{"compound": "SrPr2Sc2O7", "space_group": "I4/mmm", "system": "Pr on Sr's site, in the growth that favours it most", "method": "ML-r²SCAN with HSE06 band edges", "remark": "further charges may be stable", "defect formation enthalpy with the Fermi energy at midgap [eV]": -1.53}
{"compound": "BiScHfGeSe6", "space_group": "Pmn21, No. 31", "system": "substitutional P on the Se site, in the growth limit that most favours this defect", "method": "ML-r²SCAN+rVV10 with HSE06 band edges", "remark": "further charges may be stable", "defect formation enthalpy with the Fermi energy at midgap [eV]": 0.71}
{"compound": "SrSn(PO4)2", "space_group": "C2/c, No. 15", "system": "substitutional F on the O site, in the growth limit that most favours this defect", "method": "ML-r²SCAN with HSE06 band edges", "remark": "further charges may be stable", "defect formation enthalpy with the Fermi energy at midgap [eV]": 0.38}
{"compound": "Na3Be2ZnP3", "space_group": "Cmcm, No. 63", "system": "F in an interstitial position, in the growth limit that most favours this defect", "method": "ML-r²SCAN with HSE06 band edges", "remark": "further charges may be stable", "defect formation enthalpy with the Fermi energy at midgap [eV]": 1.66}
{"compound": "TeO2", "space_group": "P212121", "system": "interstitial Cu, in the growth that favours it most", "method": "ML-r²SCAN with HSE06 band edges", "remark": "further charges may be stable", "defect formation enthalpy with the Fermi energy at midgap [eV]": 1.20}
{"compound": "Sr3TaO7", "space_group": "C2221, No. 20", "system": "O self-interstitial, in the growth limit that most favours this defect", "method": "ML-r²SCAN with HSE06 band edges", "remark": "further charges may be stable", "defect formation enthalpy with the Fermi energy at midgap [eV]": 0.86}
{"compound": "Ag2CdGeTe3Se", "space_group": "Cm, No. 8", "system": "substitutional Cr on the Ge site, in the growth limit that most favours this defect", "method": "ML-r²SCAN+rVV10 with HSE06 band edges", "remark": "further charges may be stable", "defect formation enthalpy with the Fermi energy at midgap [eV]": 1.49}
{"compound": "InTe", "space_group": "R3m, No. 160", "system": "vacant In site, in the growth limit that most favours this defect", "method": "ML-r²SCAN+rVV10 with HSE06 band edges", "remark": "further charges may be stable", "defect formation enthalpy with the Fermi energy at midgap [eV]": 0.82}
{"compound": "langasite-type La3Ga5SnO14", "system": "H in an interstitial position", "method": "an ML model of the study of a defect (r²SCAN, against HSE06's band edges)", "remark": "further charges may be stable", "defect formation energy for a midgap Fermi level, minimized over the allowed atomic chemical potentials [eV]": 0.32}
{"compound": "BaNb2O6", "space_group": "Pbam, No. 55", "system": "substitutional La on the Ba site, in the growth limit that most favours this defect", "method": "ML-r²SCAN with HSE06 band edges", "remark": "further charges may be stable", "defect formation enthalpy with the Fermi energy at midgap [eV]": -1.37}
{"compound": "As2Se2S", "space_group": "C2/m", "system": "S on Se's site, in the growth that favours it most", "method": "ML-r²SCAN+rVV10 with HSE06 band edges", "remark": "further charges may be stable", "defect formation enthalpy with the Fermi energy at midgap [eV]": -0.03}
{"compound": "SrMg(CO3)F2", "space_group": "P63/m, No. 176", "system": "vacant Sr site, in the growth limit that most favours this defect", "method": "ML-r²SCAN with HSE06 band edges", "remark": "further charges may be stable", "defect formation enthalpy with the Fermi energy at midgap [eV]": -0.51}
{"compound": "B2SnO5", "space_group": "Cmcm, No. 63", "system": "B self-interstitial, in the growth limit that most favours this defect", "method": "ML-r²SCAN with HSE06 band edges", "remark": "further charges may be stable", "defect formation enthalpy with the Fermi energy at midgap [eV]": 1.52}
{"compound": "Mg3Ga2P4", "space_group": "C2/c, No. 15", "system": "vacant Mg site, in the growth limit that most favours this defect", "method": "ML-r²SCAN+rVV10 with HSE06 band edges", "remark": "further charges may be stable", "defect formation enthalpy with the Fermi energy at midgap [eV]": 0.84}
{"compound": "LaAlO3", "space_group": "R-3c, No. 167", "system": "substitutional Zr on the La site, in the growth limit that most favours this defect", "method": "ML-r²SCAN with HSE06 band edges", "remark": "further charges may be stable", "defect formation enthalpy with the Fermi energy at midgap [eV]": 0.53}
{"compound": "BaSn2Te3", "space_group": "P21/m", "system": "interstitial H", "method": "an ML model of the study of a defect (r²SCAN+rVV10, against HSE06's band edges)", "remark": "further charges may be stable", "defect formation energy for a midgap Fermi level, minimized over the allowed atomic chemical potentials [eV]": 1.47}